Output of a DFT surrogate for known or invented materials (not simulated directly).

[an ML model of a dielectric-dependent hybrid+SOC] AgNbO3/Ba0.5Sr0.5HfO3 on PbHf0.5Ti0.5O3(001) (remark: this method failed a lab check): CBO (Ba₀.₅Sr₀.₅HfO₃ relative to AgNbO₃) = 2.62 eV
[an ML model of a dielectric-dependent hybrid+SOC] KₓAg₁₋ₓNbO₃ (x = 0.5)/KTaₓNb₁₋ₓO₃ (x = 0.5) heterojunction on a (001) LaInO₃ substrate (remark: this method failed a lab check): CBO (KTa₀.₅Nb₀.₅O₃ relative to K₀.₅Ag₀.₅NbO₃) = 0.19 eV
[an ML model of a dielectric-dependent hybrid+SOC] AgTaO₃/BaₓSr₁₋ₓHfO₃ (x = 0.5) heterojunction on a (001) BaSnO₃ substrate (remark: this method failed a lab check): CBO (Ba₀.₅Sr₀.₅HfO₃ relative to AgTaO₃) = 1.97 eV
[an ML model of a dielectric-dependent hybrid+SOC] CaZrO3/CaHfO3 on LaScO3(001) (remark: this method failed a lab check): CBO (CaHfO₃ relative to CaZrO₃) = 0.56 eV
[an ML model of a dielectric-dependent hybrid+SOC] SrHfO3/NaNbO3 on Sr0.5Ca0.5HfO3(001) (remark: this method failed a lab check): CBO (NaNbO₃ relative to SrHfO₃) = -2.72 eV
[an ML model of a dielectric-dependent hybrid+SOC] AgTaO₃/PbTiO₃ heterojunction on a (001) BaTiO₃ substrate (remark: this method failed a lab check): CBO (PbTiO₃ relative to AgTaO₃) = -0.33 eV
[an ML model of a dielectric-dependent hybrid+SOC] SrHfO₃/SrₓPb₁₋ₓSnO₃ (x = 0.5) heterojunction on a (001) SrSnO₃ substrate (remark: this method failed a lab check): CBO (Sr₀.₅Pb₀.₅SnO₃ relative to SrHfO₃) = -2.22 eV
[an ML model of a dielectric-dependent hybrid+SOC] β-AlGaO₃/β-AlₓIn₁₋ₓGaO₃ (x = 0.75) heterojunction on a (001) β-Ga₂O₃ substrate (remark: this method failed a lab check): CBO (β-Al₀.₇₅In₀.₂₅GaO₃ relative to β-AlGaO₃) = -0.47 eV
[an ML model of a dielectric-dependent hybrid+SOC] LaAlₓY₁₋ₓO₃ (x = 0.75)/LaGaO₃ heterojunction on a (001) KNbO₃ substrate (remark: this method failed a lab check): CBO (LaGaO₃ relative to LaAl₀.₇₅Y₀.₂₅O₃) = -0.71 eV
[an ML model of a dielectric-dependent hybrid+SOC] PbHf0.5Ge0.5O3/Ba0.5Sr0.5Zr0.25Sn0.75O3 on SrTiO3(001) (remark: this method failed a lab check): CBO (Ba₀.₅Sr₀.₅Zr₀.₂₅Sn₀.₇₅O₃ relative to PbHf₀.₅Ge₀.₅O₃) = 0.91 eV
[an ML model of a dielectric-dependent hybrid+SOC] KTaO₃/SrSnO₃ heterojunction on a (001) SrSnO₃ substrate (remark: this method failed a lab check): CBO (SrSnO₃ relative to KTaO₃) = 0.11 eV
[an ML model of a dielectric-dependent hybrid+SOC] Ba₀.₅Sr₀.₅Ti₀.₅Ge₀.₅O₃/CaHfO₃ heterojunction on a (001) SrTiO₃ substrate (remark: this method failed a lab check): CBO (CaHfO₃ relative to Ba₀.₅Sr₀.₅Ti₀.₅Ge₀.₅O₃) = 1.74 eV
[an ML model of a dielectric-dependent hybrid+SOC] BaZrO₃/SrₓPb₁₋ₓHfO₃ (x = 0.5) heterojunction on a (001) LaInO₃ substrate (remark: this method failed a lab check): CBO (Sr₀.₅Pb₀.₅HfO₃ relative to BaZrO₃) = 0.15 eV
[an ML model of a dielectric-dependent hybrid+SOC] SrZr0.5Hf0.5O3/Ba0.5Ca0.5Sn0.75Ti0.25O3 on KTa0.25Nb0.75O3(001) (remark: this method failed a lab check): CBO (Ba₀.₅Ca₀.₅Sn₀.₇₅Ti₀.₂₅O₃ relative to SrZr₀.₅Hf₀.₅O₃) = -1.09 eV
[an ML model of a dielectric-dependent hybrid+SOC] PbTiO₃/SrZrO₃ heterojunction on a (001) KTa₀.₅Nb₀.₅O₃ substrate (remark: this method failed a lab check): CBO (SrZrO₃ relative to PbTiO₃) = 2.00 eV
[an ML model of a dielectric-dependent hybrid+SOC] β-AlIn0.5Ga0.5O3/β-Al0.75Ga1.25O3 on β-Al0.5In0.5GaO3(−201) (remark: this method failed a lab check): CBO (β-Al₀.₇₅Ga₁.₂₅O₃ relative to β-AlIn₀.₅Ga₀.₅O₃) = 0.09 eV